Machine-learning estimates, not calculations

{"compound": "Pm-3n Nb3Au (100)/Ibam V6Si5 (010) junction", "method": "ML-r²SCAN+rVV10", "work of separation [J/m²]": 4.93}
{"compound": "Fm-3m ZrN (100)/I41md TaAs (103) junction", "method": "ML-r²SCAN+rVV10", "work of separation [J/m²]": 1.72}
{"compound": "Pm-3m TmIn3 (110)/P4/nmm Ta2Se (001) junction", "method": "ML-r²SCAN+rVV10", "work of separation [J/m²]": 0.87}
{"compound": "Fm-3m Cu (111)/P63mc ZnO (11-20) junction", "method": "ML-r²SCAN+rVV10", "remark": "this method failed a lab check: work of separation", "work of separation [J/m²]": 1.43}
{"compound": "Pnma ZrGe (010)/P-421m AgYTe2 (001) junction", "method": "ML-r²SCAN+rVV10", "remark": "this method failed a lab check: work of separation", "work of separation [J/m²]": 0.95}
{"compound": "Pm-3n W (111)/P63/mmc Pm (0001) junction", "method": "ML-r²SCAN+rVV10", "work of separation [J/m²]": 3.78}
{"compound": "Pnma Ru2Si (001)/Pmmn Cu3Ge (001) junction", "method": "ML-r²SCAN+rVV10", "work of separation [J/m²]": 3.73}
{"compound": "I-42d MgSiAs2 (001)/F-43m GaSb (110) junction", "method": "ML-r²SCAN+rVV10", "work of separation [J/m²]": 0.73}